Predictions of a model fitted to DFT for possibly hypothetical materials (not simulated directly):

[ML-DFT (r2SCAN)] La6Rh2Ag [P-31m]: cohesive energy = 4.5 eV/atom
[ML-DFT (r2SCAN)] K2Nb3Cd2Br4Cl9 [P21/c]: cohesive energy = 3.6 eV/atom
[ML-r2SCAN+rVV10] MgGa15Bi8P8 [R3]: cohesive energy = 3.2 eV/atom
[ML-DFT (r2SCAN)] PbRh5P3 [Pnma]: cohesive energy = 5.1 eV/atom
[ML-DFT (r2SCAN)] Ca3Pt7B2 [I4/mmm]: cohesive energy = 5.7 eV/atom
[ML-DFT (r2SCAN)] Gd2Mg3Be2GaNi3 [Cm]: cohesive energy = 3.7 eV/atom
[ML-DFT (r2SCAN)] Ge12Si12O47Se [P1]: cohesive energy = 5.6 eV/atom
[ML-r2SCAN+rVV10] MgTl6HgSe8 [P2/c]: cohesive energy = 2.9 eV/atom
[ML-DFT (r2SCAN)] RbH2BrF8 [C2/m]: cohesive energy = 2.7 eV/atom
[ML-DFT (r2SCAN)] Ca6AgAu [I4/mmm]: cohesive energy = 2.6 eV/atom
[ML-DFT (r2SCAN)] Y16Cu3AgTe2 [C2/m]: cohesive energy = 4.2 eV/atom
[ML-r2SCAN+rVV10] Ni8Pt3Ag [R-3m]: cohesive energy = 5.0 eV/atom
[ML-DFT (r2SCAN)] Pt7CuZn4 [P-1]: cohesive energy = 4.6 eV/atom
[ML-DFT (r2SCAN)] CaAl [Pnma]: cohesive energy = 3.1 eV/atom
[ML-r2SCAN+rVV10] C7H7BiN2O3 [P-1]: cohesive energy = 4.9 eV/atom
[ML-DFT (r2SCAN)] Ba2Zr3NiIn4 [P-4m2]: cohesive energy = 3.8 eV/atom